Estimates for ideal, clean interfaces

At the ML-estimated r2SCAN+rVV10 level, P4/mcc TaTe4(100) on P2/c GdTaO4(11-1) (remark: this method failed a lab check: work of separation) shows a work of separation per unit area of 0.32 J/m².
At the ML-estimated r2SCAN+rVV10 level, the hexagonal ZrB2(0001)/cubic ScPd3(111) interface shows a work of separation per unit area of 4.49 J/m².